Machine-learning estimates, not calculations

Q: What does surrogate r2SCAN+rVV10 give for trigonal IrGe<sub>4</sub> (0001) deposited on cubic hafnium dodecaboride (111)?
A: The work of separation is 2.78 J/m2.

Q: What does surrogate r2SCAN+rVV10 give for Fm-3m NdSe(100) on P4/nmm SmSF(001) (remark: this method failed a lab check: work of separation)?
A: The work of separation is 1.34 J/m2.

Q: What does surrogate r2SCAN+rVV10 give for scandium (0001) in contact with tungsten disilicide (001) (molybdenum disilicide structure) (remark: this method has passed no lab check, and failed one on pairs that react)?
A: The work of separation is 3.97 J/m2.

Task: estimate the surrogate r2SCAN+rVV10 result for cubic magnesium stannide (110) deposited on rhombohedral strontium nitride bromide (10-14).
Answer: work of separation 0.71 J/m2

Task: estimate the surrogate r2SCAN+rVV10 result for barium (110) in contact with B-terminated tantalum diboride (0001) (aluminium diboride structure) (remark: this method has passed no lab check, and failed one on pairs that react).
Answer: work of separation 2.59 J/m2

Q: What does surrogate r2SCAN+rVV10 give for fcc platinum (111) deposited on tetragonal pentatungsten trisilicide (110)?
A: The work of separation is 5.17 J/m2.

Q: What does surrogate r2SCAN+rVV10 give for ruthenium aluminide (110) in contact with La-terminated lanthanum oxyorthosilicate (010) (X1 oxyorthosilicate structure) (remark: this method failed a lab check: a work of adhesion's change between two substrates)?
A: The work of separation is 1.19 J/m2.

Q: What does surrogate r2SCAN+rVV10 give for scandium (0001) in contact with Al-terminated Ta<sub>2</sub>AlC (0001) (211 MAX structure) (remark: this method has passed no lab check, and failed one on pairs that react)?
A: The work of separation is 3.11 J/m2.